Learned estimates of DFT results for materials that may not exist (not simulated directly)

amorphous Al8Se9Te83 by an ML model of a learned potential → mass density ρm 5.49 g/cm³
amorphous As80Y20 oxide by an ML model of a learned potential → mass density ρm 3.87 g/cm³
amorphous Si24Ga15Se3S58 by an ML model of a learned potential → mass density ρm 2.30 g/cm³
amorphous Si0.89Y0.11O1.775N0.113 by an ML model of a learned potential → mass density ρm 2.55 g/cm³
amorphous Al48Ta38Mg14 oxide by an ML model of a learned potential → mass density ρm 5.23 g/cm³
amorphous Sb13Ge27Ga8Se52 by an ML model of a learned potential → mass density ρm 4.86 g/cm³
amorphous Sc47Mg32Ta21 oxide by an ML model of a learned potential → mass density ρm 4.90 g/cm³
amorphous 90.7SiO2·9.3Ta2O5 by an ML model of a learned potential → mass density ρm 3.02 g/cm³
amorphous 32.5Al2O3·37.1SiO2·30.5SrO by an ML model of a learned potential → mass density ρm 3.09 g/cm³
amorphous Sb13Te87 by an ML model of a learned potential → mass density ρm 6.04 g/cm³
amorphous 50MgO·38.9SiO2·11.1Ta2O5 by an ML model of a learned potential → mass density ρm 4.05 g/cm³
amorphous Si94Sc6 oxynitride with 38% N by an ML model of a learned potential → mass density ρm 2.67 g/cm³
amorphous Si59Y33Al8 oxynitride with 17% N by an ML model of a learned potential → mass density ρm 3.50 g/cm³
amorphous Ge51Te29S20 by an ML model of a learned potential → mass density ρm 4.73 g/cm³
amorphous 57.1SiO2·23.3SrO·13.8MgO·5.8La2O3 by an ML model of a learned potential → mass density ρm 3.45 g/cm³
amorphous Si0.5La0.4Ti0.1O1.332N0.312 by an ML model of a learned potential → mass density ρm 4.42 g/cm³
amorphous Ge9As15Sb9Se39S28 by an ML model of a learned potential → mass density ρm 3.82 g/cm³
amorphous Ga4Ge27Si34Se35 by an ML model of a learned potential → mass density ρm 4.04 g/cm³
amorphous Ga15As12Se44S29 by an ML model of a learned potential → mass density ρm 3.79 g/cm³
amorphous Sc48Si42Al10 oxide by an ML model of a learned potential → mass density ρm 3.01 g/cm³
amorphous Ge32Si6Sb34Se28 by an ML model of a learned potential → mass density ρm 5.05 g/cm³
amorphous Ga52Sb39S9 by an ML model of a learned potential → mass density ρm 5.14 g/cm³
amorphous 88Al2O3·12Sc2O3 by an ML model of a learned potential → mass density ρm 3.05 g/cm³
amorphous Ge18Ga27Se55 by an ML model of a learned potential → mass density ρm 4.62 g/cm³